Source of all values: a machine-learned model estimating the named method's output, not calculations or measurements. Some random noise has been added.

Q: What is the estimated HSE06 incremental interstitial binding energy for the complex formed when one Ni atom in an interstitial position joins the dopant-decorated vacancy In2V in Si (Fd-3m) (remark: all defects neutral)? A: about 1.81 eV.
As for the dopant-decorated vacancy S2V in silicon with the F interstitial attached, the attachment energy (one extra neutral interstitial joining a neutral cluster, positive if bound) with estimated HSE06 comes out at 2.46 eV.
If estimated HSE06 is used for a vacancy with four Be on neighbouring lattice sites in Ge (Fd-3m) (remark: all defects neutral), the resulting total vacancy-dopant binding energy is 2.0 eV.
Here the defect-pair binding energy (all species neutral, positive for attraction) for a single Ta interstitial adjacent to P on the Ge sublattice in SiGe (F-43m) is given by estimated HSE06 as 0.6 eV.
If estimated HSE06 is used for a vacant site bordered by three Te and one In in substitutional positions in germanium, the resulting total binding energy (fully separated minus clustered, neutral charge states throughout) is 7.53 eV.
Note on a vacancy with three Sb on neighbouring lattice sites in Si (Fd-3m) with the Au_i defect attached: neutral-interstitial binding energy with estimated HSE06 is about 3.4 eV.
The estimated HSE06 prediction for the pair stabilization energy (energy saved by combining two neutral defects into a neutral complex) of a pair of adjacent defects in SiGe comprising one Se atom in place of a host Ge atom and a single Mn interstitial is about 1.18 eV.
The value we adopt for the estimated HSE06 total binding energy (neutral cluster relative to all its separate neutral parts, positive if bound) of a vacancy whose nearest neighbours include two As and one N in Si (Fd-3m) is 6.0 eV.
The sequential binding energy (energy with which the preformed neutral cluster holds one further neutral interstitial) for a single Mo interstitial held at a monovacancy with two B substituted in its first shell in Si, according to estimated HSE06, is 3.7 eV.
Method: estimated HSE06; property: total association energy (energy released when the vacancy and all dopants come together, all species neutral); structure: the dopant-decorated vacancy Al3SnV in Si (Fd-3m); value: about 4.3 eV.
For a system consisting of a vacancy decorated with three P and one Al on adjacent substitutional sites in silicon, the estimated HSE06 total binding energy (neutral cluster relative to all its separate neutral parts, positive if bound) is 5.99 eV.
Our estimated HSE06 estimate of the pair binding energy for an extra Pd atom between lattice sites and a substitutional S atom on neighbouring sites in germanium (remark: all defects neutral) is 0.9 eV.
In this work, the defect-pair binding energy for Pt on a host lattice site adjacent to an extra Pt atom between lattice sites in Ge (remark: all defects neutral) at the estimated HSE06 level is about 1.2 eV.
Turning to the first-neighbour pair formed by H at an interstitial site and Na occupying one Si site in Si (remark: all defects neutral), the estimated HSE06 binding energy amounts to about 2.4 eV.
With the estimated HSE06 functional, the interstitial trapping energy (energy before capture minus energy after, neutral charge states throughout) for an extra Fe atom between lattice sites trapped by a vacancy with three Al on neighbouring lattice sites in germanium works out to 2.17 eV.
With estimated HSE06, the interstitial trapping energy for the vacancy-centred S4V cluster in germanium with interstitial Li attached (remark: all defects neutral) is about 1.65 eV.
The estimated HSE06 prediction for the total binding energy (energy released on assembling the neutral cluster from isolated neutral defects) of the vacancy-dopant cluster CIn2V in germanium is 2.2 eV.
The pair binding energy (energy of the isolated neutral defects minus that of the neutral pair) for a defect pair in silicon with a single O interstitial next to substitutional Mn, according to estimated HSE06, is 0.3 eV.
